| Crystal | Symmetry | System | Theory | Remark | Result |
|---|---|---|---|---|---|
| Al2GeN4Zn | I-42m | silver interstitial | an ML model of the study of a defect (r2SCAN, against HSE06's band edges) | further charges may be stable | formation energy of the defect with the Fermi level at mid-gap, under growth conditions that favour it 6.7 eV |
| MgNd2O6Si | P21/c | substitutional nitrogen on the oxygen site | an ML model of the study of a defect (r2SCAN, against HSE06's band edges) | further charges may be stable | formation energy of the defect with the Fermi level at mid-gap, under growth conditions that favour it 1.3 eV |
| AgMg2GaSe4 | I-42m | Ga vacancy, in the growth that favours it most | ML-r2SCAN+rVV10 with HSE06 band edges | further charges may be stable | defect formation energy at mid-gap 2.6 eV |
| GaInMg5Sb6Zn | P31c | antisite antimony on the indium sublattice, in the growth limit that most favours this defect | ML-r2SCAN+rVV10 with HSE06 band edges | further charges may be stable | defect formation energy at mid-gap 1.2 eV |
| C2CuP3 | Cc | antisite carbon on the copper sublattice, in the growth limit that most favours this defect | ML-r2SCAN with HSE06 band edges | further charges may be stable | defect formation energy at mid-gap 3.1 eV |
| CdNa2SSnTe3 | Cm | interstitial sodium | an ML model of the study of a defect (r2SCAN+rVV10, against HSE06's band edges) | further charges may be stable | formation energy of the defect with the Fermi level at mid-gap, under growth conditions that favour it 0.5 eV |
| HfPd3O8 | I-42m | Gd on Pd's site, in the growth that favours it most | ML-r2SCAN with HSE06 band edges | further charges may be stable | defect formation energy at mid-gap 2.3 eV |
| AgCu2S4Sb | I-42m | copper vacancy defect, in the growth limit that most favours this defect | ML-r2SCAN with HSE06 band edges | further charges may be stable | defect formation energy at mid-gap 0.4 eV |
| BeCd3S4 | I-42m | substitutional holmium on the cadmium site | an ML model of the study of a defect (r2SCAN, against HSE06's band edges) | further charges may be stable | formation energy of the defect with the Fermi level at mid-gap, under growth conditions that favour it 0.5 eV |
| AgGaMgTe3 | C2221 | antisite gallium on the magnesium sublattice, in the growth limit that most favours this defect | ML-r2SCAN+rVV10 with HSE06 band edges | further charges may be stable | defect formation energy at mid-gap 0.4 eV |
| AlBaFO4Sr2 | I4/mcm | substitutional chlorine on the oxygen site, in the growth limit that most favours this defect | ML-r2SCAN with HSE06 band edges | further charges may be stable | defect formation energy at mid-gap 1.7 eV |
| BaSi2O5 | Pnma | N on O's site, in the growth that favours it most | ML-r2SCAN with HSE06 band edges | further charges may be stable | defect formation energy at mid-gap 1.7 eV |